Estimates, from a fitted model

Columns: ML-estimated lattice parameter c [Å]; ML-estimated Debye temperature θ_D [K]; ML-estimated volume per atom V₀ [Å³/atom]
K2CrZr4O10F (I4/m): 8.34, 495, 13.28
MgIr2P2 (I4/mmm): 7.51, 294, 15.42
Mo0.4Nb0.6La2 (R3m): 12.10, 157, 29.4
Tm10Al3H (P63/mmc): 7.01, 221, 24.8
SrIr3 (R-3m): 21.37, 196, 18.17
ScMg3 (P63/mmc): 7.74, 409, 22.8
SmFeNi4 (P6/mmm): 4.479, 348, 14.15
Zn0.46Mn0.54In2Se4 (I-42m): 13.30, 197, 26.9
NdRhSn5 (P4/mmm): 9.55, 231, 24.1
CaFe0.33Sn2Rh1.67 (I4/mmm): 10.63, 245, 20.6
Sc2Li2In (P4/mbm): 5.08, 336, 20.6
BaFe2I6 (P42/mnm): 7.16, 119, 37.0
Rb3TmSi2O7 (P63/mcm): 13.23, 363, 16.38
Ca3NaTl6Nb (R-3c): 10.33, 159, 26.6
AlBiSeO6 (P312): 5.38, 459, 11.82
Ca2ZnAlSi2 (P4/nmm): 8.86, 412, 21.6
RbOsO4 (I41/a): 11.33, 169, 18.64
EuCdSbF (P4/nmm): 9.61, 193, 23.1
CeRhN2 (P43): 8.48, 411, 13.00
K0.1Ag0.9InSe2 (I-42d): 12.82, 164, 27.1
CeSn2Co2 (P4/nmm): 9.71, 276, 19.59
Al0.63Ga0.37N (P63mc): 6.60, 783, 10.81
Ta1.18Mn1.82 (P63/mmc): 9.06, 359, 13.73
Cs3Bi0.89Sb1.11Br9 (P-3m1): 9.61, 126, 38.5
PrTiO (I41md): 8.24, 305, 17.32
K4ScP2O9 (P4/ncc): 10.20, 436, 14.70
Co3SnAsOSe (R-3m): 14.85, 300, 14.77
RbTiZn3 (P63cm): 9.74, 210, 23.5
NdMn1.5Co0.5Si2 (I4/mmm): 11.09, 422, 16.46
CsNdO4 (P4/nbm): 8.67, 250, 18.06
YbAlNi4 (P6/mmm): 4.473, 354, 13.61
Ca3TiZn2Si2As6O20 (P-3c1): 10.13, 401, 13.74